| Compound | Space group | System | Method | Remark | Result |
|---|---|---|---|---|---|
| CaIrZn<sub>4</sub> | Pmma, no. 51 | - | ML-r2SCAN meta-GGA | - | estimated band gap 0.00 eV |
| SnAs<sub>2</sub> | Cmme, no. 67 | - | ML-r2SCAN meta-GGA | - | energy of formation 0.02 eV/atom |
| Li8Mn7Ni7O22 | Cc | O vacancy | ML-r2SCAN with HSE06 band edges | further charges may be stable | transition level above valence band (+1/0) 1.26 eV |
| Ba0.5Sr0.5ZrO3/SrSnO3 on CaZr0.75Hf0.25O3(001) | - | - | an ML model of a dielectric-dependent hybrid + spin-orbit coupling | this method failed a lab check | hole barrier from the first layer into the second 0.23 eV |
| SrBi<sub>2</sub>O<sub>4</sub>(100) on top of Rh(100) | - | - | ML-r2SCAN+rVV10 | this method failed a lab check | work of separation 1.26 J/m² |
| Cs<sub>2</sub>AgRhBr<sub>6</sub> | P-3m1, no. 164 | - | ML-HSE06 hybrid DFT | - | estimated band gap 2.50 eV |
| LiCuSb | P63/mmc | - | ML-GGA-PBEsol | - | bulk modulus 59 GPa |
| Re/InAlP<sub>2</sub>(110) interface | - | - | ML-r2SCAN meta-GGA | - | interface energy 1.27 J/m² |
| germanium-antimony-selenium glass (12 at.% Ge, 54 at.% Sb and 34 at.% Se) | - | - | ML-r2SCAN+rVV10 | a learned potential made the glass | density 5.56 g/cm³ |
| Ti<sub>3</sub>C<sub>2</sub>Cl<sub>2</sub>–1L ZrSe<sub>3</sub> interface | - | - | ML-r2SCAN+rVV10 with HSE06 band edges | this method failed a lab check | electron barrier 0.40 eV |
| AgPS<sub>2</sub> | Pnma, no. 62 | - | ML-r2SCAN meta-GGA | - | energy of formation -0.17 eV/atom |
| NbSc | Cmmm, no. 65 | - | ML-r2SCAN meta-GGA | - | plasma frequency 4.09 eV |